These calculated values have been blurred a little, so none is exact.

Applied to B on a lattice site adjacent to O on a lattice site (B_C–O_C) in cubic diamond (carbon), approximate HSE gives the transition level above valence band (+1/0) as about 1.32 eV.
The approximate r²SCAN result for the transition level above valence band (0/-1) of an Al-vacancy complex (Al_Si–V_Si) in diamond cubic silicon (Fd3̄m) is 0.21 eV.
The approximate r²SCAN number for the transition level above valence band (-1/-2) of Al-site Ca adjacent to Al-site Mg (Ca_Al–Mg_Al) in 2H-aluminum nitride is 1.2 eV.
[approximate HSE] The transition level above valence band (+5/+4) for O-site C adjacent to O-site F (C_O–F_O) in ferroelectric orthorhombic hafnium dioxide (remark: the host may rearrange around C_O–F_O(+5); C_O–F_O(+5) may not be converged) is 2.40 eV.
The approximate PBE0 prediction for the transition level above valence band (+1/0) of a Hf vacancy adjacent to an interstitial H atom (V_Hf–Hᵢ) in polar orthorhombic hafnium dioxide (Pca2₁) (remark: the host may rearrange around v_Hf–H_i(+1); the host may rearrange around v_Hf–H_i(0)) is 1.6 eV.
Here the transition level above valence band (+1/0) for O-site F adjacent to Hf-site Sc (F_O–Sc_Hf) in polar orthorhombic hafnium dioxide (Pca2₁) is given by approximate PBE0 as about 0.6 eV.
Question: For Sr on Zr's site in monoclinic ZrO2 (P21/c) (remark: the host may rearrange around Sr_Zr(+2); the host may rearrange around Sr_Zr(0)), what is the transition level above valence band (+2/0) in approximate HSE? Answer: about 0.7 eV.
The short answer is that the approximate r²SCAN transition level above valence band (+2/+1) for an oxygen divacancy (V_O–V_O) in A-lanthanum(III) oxide is 3.48 eV.
With the approximate r²SCAN functional, the transition level above valence band (+1/-1) for As vacancy in zinc-blende AlAs (F-43m) works out to about 1.96 eV.
Going by approximate r²SCAN, the transition level above valence band (-1/-2) for C on N's site next to Cd on Ga's site in wurtzite GaN (P63mc) should be 2.02 eV.
Our approximate PBE0 estimate of the transition level above valence band (0/-1) for Mg on Al's site next to S on N's site in wurtzite AlN (P63mc) (remark: at or just beyond a band edge in HSE06) is about 6.11 eV.
For Be on Si's site next to Ga on Si's site in 4H-SiC (P63mc) (remark: Be_Si–Ga_Si(+1) may not be converged; at or just beyond a band edge in HSE06), the transition level above valence band (+1/0) expected from approximate r²SCAN is -0.14 eV.
Within approximate r²SCAN, the transition level above valence band (-1/-2) for O-site C adjacent to an O vacancy (C_O–V_O) in m-zirconium oxide comes to 3.62 eV.
